Properties predicted by machine learning for known or invented materials:

In6Se3S2 in P21/m, #11, at T = 300 K | ML-r2SCAN+rVV10 | cutoff frequency for 50% of the phonon heat transport: 29.0 1/cm
TcPtP2O7 in P21/c, at 300 K | ML-r2SCAN+U | cutoff frequency for 50% of the phonon heat transport: 49.4 1/cm
MnSiO4 in P2/c, #13, at T = 300 K | ML-r2SCAN+U | cutoff frequency for 50% of the phonon heat transport: 133 1/cm
K2ZrSe3 in C2/m, #12, at T = 300 K | ML-DFT-r2SCAN | cutoff frequency for 50% of the phonon heat transport: 38.3 1/cm
Sn2NiF6 in Fm-3m, #225, at T = 300 K | ML-r2SCAN+U | cutoff frequency for 50% of the phonon heat transport: 63.1 1/cm
HfTaO4F in C2/m, #12, at T = 300 K | ML-DFT-r2SCAN | cutoff frequency for 50% of the phonon heat transport: 58.9 1/cm
HgGa2Te4 in I-4, at 300 K | ML-r2SCAN+rVV10 | cutoff frequency for 50% of the phonon heat transport: 21.9 1/cm
Pb2Mn2CrO9 in P-1, #2, at T = 300 K | ML-r2SCAN+U | cutoff frequency for 50% of the phonon heat transport: 41.6 1/cm
MgNi2O4 in I41/a, #88, at T = 300 K | ML-r2SCAN+U | cutoff frequency for 50% of the phonon heat transport: 84.6 1/cm
Sn2TeS in Pmn21, #31, at T = 300 K | ML-r2SCAN+rVV10 | cutoff frequency for 50% of the phonon heat transport: 38.3 1/cm
Tl4CuSiAgTe8 in Pca21, #29, at T = 300 K | ML-r2SCAN+rVV10 | cutoff frequency for 50% of the phonon heat transport: 21.3 1/cm
zinc silicate (Zn2SiO4) in I-42m, #121, at T = 300 K | ML-DFT-r2SCAN | cutoff frequency for 50% of the phonon heat transport: 60.8 1/cm
VHSe2 in P63/mmc, #194, at T = 300 K | ML-r2SCAN+rVV10 | cutoff frequency for 50% of the phonon heat transport: 76.1 1/cm
Li2Cr3VS8 in Immm, #71, at T = 300 K | ML-DFT-r2SCAN | cutoff frequency for 50% of the phonon heat transport: 53.9 1/cm
BaSrTcIrO8 in C2, #5, at T = 300 K | ML-DFT-r2SCAN | cutoff frequency for 50% of the phonon heat transport: 44.5 1/cm
Cd4In6Te11Se2 in Imm2, at 300 K | ML-r2SCAN+rVV10 | cutoff frequency for 50% of the phonon heat transport: 22.9 1/cm